{"compound": "LiInV2O7", "space_group": "P21", "method": "ML-HSE06, of the electrons alone, at long wavelengths", "birefringence": 0.095}
{"compound": "FeYMg2O5", "space_group": "P2_1/c, no. 14", "method": "ML-hybrid DFT (HSE06)", "birefringence": 0.054}
{"compound": "KCO", "space_group": "I4/mmm", "method": "ML-r2SCAN, of the electrons alone, at long wavelengths", "birefringence": 0.259}
{"compound": "Ti16Ra6Li2O39", "space_group": "C2/m, no. 12", "method": "ML-r2SCANh, of the electrons alone, at long wavelengths", "birefringence": 0.113}
{"compound": "InTlO3", "space_group": "P6_3cm, no. 185", "method": "ML-hybrid DFT (HSE06)", "birefringence": 0.039}
{"compound": "Mg7Ba2F18", "space_group": "P-1, no. 2", "method": "ML-hybrid DFT (HSE06)", "birefringence": 0.007}
{"compound": "Lu2Sr3O6", "space_group": "C2/m, no. 12", "method": "ML-DFT (r2SCAN)", "birefringence": 0.051}
{"compound": "Sr3Ga2Ge4O14", "space_group": "P321", "method": "ML-hybrid DFT (HSE06)", "birefringence": 0.027}
{"compound": "CaCdO2", "space_group": "P3121", "method": "ML-DFT (r2SCAN)", "birefringence": 0.015}
{"compound": "AuFe2MnO4", "space_group": "Pm, no. 6", "method": "ML-DFT (r2SCAN)", "birefringence": 0.468}
{"compound": "CaZn2As2O8", "space_group": "Pm, no. 6", "method": "ML-hybrid DFT (HSE06)", "birefringence": 0.030}
{"compound": "In2Ca5P6", "space_group": "Pbam, no. 55", "method": "ML-DFT (r2SCAN)", "birefringence": 0.233}
{"compound": "NiKRb2F6", "space_group": "I4/mmm, no. 139", "method": "ML-hybrid DFT (HSE06)", "birefringence": 0.025}
{"compound": "Ag2SrBaSe2F2", "space_group": "P4mm, no. 99", "method": "ML-DFT (r2SCAN)", "birefringence": 0.264}
{"compound": "Rb2AsF5", "space_group": "Cmcm, no. 63", "method": "ML-DFT (r2SCAN)", "birefringence": 0.064}
{"compound": "In2Te2S", "space_group": "I4_1md, no. 109", "method": "ML-hybrid DFT (HSE06)", "birefringence": 0.074}